These calculated values have been blurred a little, so none is exact

approximate HSE06 predicts that Li in place of one Zn atom paired with a vacancy on the Zn site in B4 ZnO (remark: Li_Zn–v_Zn(+1) can rearrange into a lower defect; a level of Li_Zn(0) may be missing; Li_Zn probably holds its hole too weakly here) has a Fermi-level-dependent binding energy at the valence band's top of 0.98 eV.
approximate HSE06 predicts that a nearest-neighbor pair of a N interstitial and As in place of one N atom in wurtzite GaN (remark: As_N–N_i(-1) is lower with its parts further apart) has a complex binding energy, As_N(0) + N_i(-1) → As_N–N_i(-1) of -0.62 eV.
approximate HSE06 gives Ga on Ge's site next to a vacancy of Ge in Ge-I a binding energy (positive if they attract) (Ga_Ge(-1) + v_Ge(-2) → Ga_Ge–v_Ge(-3)) of 0.18 eV.
approximate HSE06 predicts that B occupying one N site as a nearest neighbour of Be occupying one B site in bulk hexagonal BN has an association energy for B_N(0) + Be_B(-1) → B_N–Be_B(-1) of 0 eV.
approximate HSE06 gives Ca on Zr's site next to interstitial H in monoclinic ZrO2 (remark: the host may rearrange around Ca_Zr–H_i(+1); the host may rearrange around Ca_Zr(0)) a binding energy with the Fermi level at the host's own trapped hole's level of 0.47 eV.
approximate HSE06 gives a complex of La substituting for Zr and Y substituting for Zr in zircon, ZrSiO4 a pair binding energy (La_Zr(0) + Y_Zr(0) → La_Zr–Y_Zr(0)) of 0.17 eV.
approximate HSE06 gives a nearest-neighbor pair of substitutional nitrogen on the oxygen sublattice and a N_O substitution in rhombohedral LaAlO3 (remark: the host may rearrange around N_O(+2)) a pair binding energy (N_O(0) + N_O(+2) → N_O–N_O(+2)) of 3.24 eV.
approximate HSE06 predicts that a single Hf atom replacing Al as a nearest neighbour of the F-on-O substitution in α-Al2O3 has a complex binding energy with E_F at the valence band's top of -0.57 eV.
approximate HSE06 predicts that Al substituting for Si next to a single Al atom replacing Si in HfSiO4 [I41/amd] has a binding energy for all-neutral constituents of 0.8 eV.
approximate HSE06 predicts that a Hf_Si substitution next to Sn in place of one Si atom in quartz (SiO2) [P3221] has a E_B (neutral) of 0.04 eV.
approximate HSE06 predicts that a complex of the Li interstitial and Ca on the Hf sublattice at nearest-neighbour separation in monoclinic HfO2 (remark: the host may rearrange around Ca_Hf–Li_i(+1); the host may rearrange around Ca_Hf(0)) has an equilibrium binding energy at the host's own trapped hole's level of -0.37 eV.
approximate HSE06 gives the first-neighbour pair formed by a vacancy left by a missing Be atom and F on the O sublattice in wurtzite BeO (remark: some electrons of F_O(-3) may be the host's own) a binding energy (positive if they attract) (Fermi level at the conduction band's bottom) of -1.16 eV.